Rough figures, taken from calculations and perturbed at random

| Formula | Symmetry | Case | Theory | Remark | Result |
|---|---|---|---|---|---|
| MgO | Fm-3m | one Na atom in place of a host Mg atom directly beside the B-on-Mg substitution | approximate HSE06 | - | transition level above valence band (0/-1) 6.87 eV |
| β-Si3N4 | - | complex of the O-on-N substitution and one P atom in place of a host Si atom at nearest-neighbour separation | approximate HSE06 | - | location of ε(0/-2) above the valence band edge 4.5 eV |
| monoclinic HfO2 | - | Mg on Hf's site next to Nb on Hf's site | approximate HSE06 | the host may rearrange around Mg_Hf–Nb_Hf(+1) | +1/-1 level, VBM-referenced 1.35 eV |
| zinc-blende GaAs | F-43m | complex of Cu on the Ga sublattice and substitutional Be on the Ga site at nearest-neighbour separation | approximate HSE06 | - | energy of the 0/-1 transition above the valence band top 0.29 eV |